According to ML-r2SCAN with HSE06 band edges, the SiGe (100)/Zr2Ni interface (remark: this method failed a lab check) has a p-SBH of 0.5 eV.
According to ML-r2SCAN+rVV10, tetragonal HgCdTe2 (001) [zincblende (100)] on top of tetragonal InGaAs2 (100) [zincblende (110)], coincidence cell 2 has a potential step due to the interface dipole of -0.1 eV.
At the ML-DFT (r2SCAN) level, rhombohedral Ti2Mn2NF (space group R3) shows a daylight transmittance of a 10 nm film of 25 %.
According to ML-DFT (r2SCAN), monoclinic LaTi5P6 (space group C2/m) has a R(650 nm) of 42 %.
According to ML-DFT (r2SCAN), tetragonal Ti2CoAl (space group I4/mmm) has an energy of the lowest plasmon mode of 17 eV.
According to ML-r2SCAN+rVV10 with HSE06 band edges, Sr-site Ag (Ag_Sr) in monoclinic Sr2AlGeP (space group P21/m) (in the growth limit that most favours this defect) (remark: further charges may be stable) has a formation energy in the 0 charge state with the Fermi level at the valence band maximum of 2.4 eV.
At the ML-DFT (r2SCAN) level, monoclinic Ba2VO5 (space group Cm) shows a mean-field transition temperature TMF of 25 K.
According to ML-r2SCAN+U, rhombohedral Co3V2O8 (space group R-3m) has a hole effective mass along c of 4 mₑ.
At the ML-DFT (r2SCAN) level, tetragonal Au4GaScSi2 (space group I4/mmm) shows an absorption cross section per unit volume of a small sphere in water from 700 to 1350 nm of 3.6 μm²/μm³.
At the ML-GW (G₀W₀@r2SCAN) level, Pb5Zr3Ti2O15 (space group Cmm2) shows a predicted direct gap Eg,dir with spin-orbit coupling included of 3.9 eV.
At the ML-DFT (r2SCAN) level, tetragonal La2NiAs3Ge4 (space group P-4m2) shows an imaginary part of the interband dielectric function at 1.5 eV of 26.
At the ML-DFT (r2SCAN) level, monoclinic Pd5Ge3 (space group C2/c) shows an energy of formation including the spin-orbit interaction of -0.4 eV/atom.
According to ML-DFT (r2SCAN), Ca6Co7F26 (space group Immm) has an electron polaron effective mass of 12 mₑ.
According to ML-r2SCAN + SOC, monoclinic C6H10HgO2 (space group P21/c) has a conduction band spin-splitting energy of 0 meV.
At the ML-DFT (r2SCAN) level, cubic RuIrGaMo (space group F-43m) shows an absorption cross section per unit volume of a small sphere in water from 700 to 1350 nm of 2.2 μm²/μm³.
At the ML-DFT (r2SCAN) level, tetragonal SrPd2Al4 (space group I4/mmm) shows a Debye temperature of 396 K.